Machine-learning estimates for materials that may not exist (not calculations).

LaCu2O2 (#141), missing copper atom; ML-r²SCAN with HSE06 band edges (remark: further charges may be stable); (0/-) thermodynamic transition level above the valence band edge 0.23 eV
fluor-topaz (Al2SiO4F2), neutral missing fluorine atom, at the F-rich extreme; ML-DFT-r2SCAN; E_form 7.44 eV
(110) Pd8La2Tl surface (#12); ML-DFT-r2SCAN; electron work function 3.75 eV
Fm-3m Pt(111) on C2/m Lu2Si2O7(110); ML-r²SCAN+rVV10 with HSE06 band edges (remark: this method failed a lab check); electron injection barrier 3.16 eV
amorphous gallium-silicon-arsenic (62 at.% Ga, 10 at.% Si and 28 at.% As); an ML model of a learned potential; dens. 4.68 g/cm3
La7InO16 (R32); ML-DFT-HSE06; electronic part of the relative permittivity (ε_el) 3.83
Ra2SrZr3Ag6F24 (#14); ML-DFT-r2SCAN; static ε_r 10.5
Cu2AtI (#122); ML-DFT-r2SCAN; hole effective mass m_h* 1.00 m0
ZnCd3Se3S (P-6), Se and Cd on each other's sites, charge: 0; ML-r²SCAN+rVV10; formation energy of a close antisite pair 3.91 eV
La10Fe3Sn3 (#189); ML-DFT-r2SCAN; bare plasma frequency ω_pl 1.55 eV
CrO2 (P42/mnm); ML-DFT-r2SCAN; compression modulus 255 GPa
amorphous As52Ge7Se20Ga21; ML-r²SCAN+D3 (remark: a learned potential made the glass); per-atom formation energy -0.20 eV per atom
TiAl(101) deposited on BeO(10−10) (wurtzite type); ML-r²SCAN+rVV10 (remark: this method failed a lab check); interfacial work of separation 0.81 J/m²
InCuAg6Pd3F17 (P1); ML-DFT-r2SCAN; electron effective mass 15.9 m0
(101) Li3Zn4PS8 surface (#81); ML-DFT-r2SCAN; surface energy σ 0.46 J/m²
Rb4SiGeSe6 (#7); ML-r²SCAN and r²SCAN+rVV10; electronic part of the relative permittivity (ε_el) 3.98
Cd3ZnS4 (P-43m), In on Cd's site, in the growth that favours it most; ML-r²SCAN+rVV10 with HSE06 band edges (remark: further charges may be stable); defect formation energy E^f for a mid-gap Fermi level -0.53 eV
In0.625Al0.0625Ga0.3125As0.625P0.375/In0.1875Al0.125Ga0.6875As (substrate: GaAs(001)); ML-HSE06 with spin–orbit coupling (remark: this method failed a lab check); ΔE_c (In0.1875Al0.125Ga0.6875As relative to In0.625Al0.0625Ga0.3125As0.625P0.375) 0.17 eV
a-SiO2/(La,W)O_x/a-HfO2 (La:W = 50:50 in the interlayer); ML-DFT-r2SCAN (remark: a learned potential made the glass; this method failed a lab check; the HfO2 is largely crystalline); threshold voltage shift -0.418 V
amorphous Si60Lu23Co17 oxynitride with 11% N; ML-r²SCAN with HSE06's shift (remark: a learned potential made the glass; this method failed a lab check); estimated Tauc band gap 4.74 eV
LaGaO3/PbSnO3 (substrate: AgSbO3(001)); an ML model of a dielectric-dependent hybrid with spin–orbit coupling (remark: this method failed a lab check); ΔE_c (PbSnO3 relative to LaGaO3) -1.91 eV
Ti2AlN(0001)/PbSe(110) interface, fit 3; ML-r²SCAN+rVV10 (remark: this method failed a lab check); interfacial work of separation 2.90 J/m²
RbCdCl3 (#62), substitutional selenium on the chlorine site; ML-DD-RSH-CAM (remark: further charges may be stable); (0/-) thermodynamic transition level above the valence band edge 3.40 eV
a-SiO2/(Eu,Sr)O_x/a-HfO2 (Eu:Sr = 50:50 in the interlayer); ML-DFT-r2SCAN (remark: a learned potential made the glass; this method failed a lab check; the HfO2 is largely crystalline); threshold voltage shift -0.844 V
Mg2Zn3Cd3Te8 (#160), zinc interstitial; ML-DFT-HSE06 (remark: further charges may be stable); (+/0) thermodynamic transition level above the valence band edge 1.46 eV
Na4LiPa3Se8 (R-3m); ML-r²SCAN+rVV10 (remark: without LO-TO splitting); highest-frequency Γ mode without LO–TO splitting 221 cm^-1
ordered Hf0.5Zr2.5Zn2 (#123); ML-DFT-r2SCAN; bare plasma frequency ω_pl 2.48 eV
stack of two LuAgP2Se6 monolayers; ML-r²SCAN+rVV10 (remark: this method failed a lab check); work of adhesion 0.256 J/m²
MnPS3 (#14), T = 300 K; ML-r²SCAN+rVV10; lattice thermal conductivity κ_pure of isotopically pure material 2.95 W/mK
(210) ZrOsGe surface (#62); an ML model of the study of adsorption in HSE06 (starting from r²SCAN's structures); CO adsorption energy (HSE06) -2.43 eV
Mg3Cd2Ga20S35 (#2); ML-DFT-r2SCAN; hole effective mass m_h* 4.1 m0
AgCu2TaTe2S2 (#119); ML-DFT-HSE06; estimated band gap 2.02 eV